# Predictions of a model fitted to DFT for materials that may not exist (not simulated directly)

When the CdZnTe2 (001)/YIr interface is calculated with ML-r2SCAN with HSE06 band edges (remark: this method failed a lab check), the Schottky barrier Φn is 0.36 eV. When Cu2AlRhO4 [P-3m1] is calculated with ML-r2SCAN+U, the electron effective mass m* is 0.92 m_e.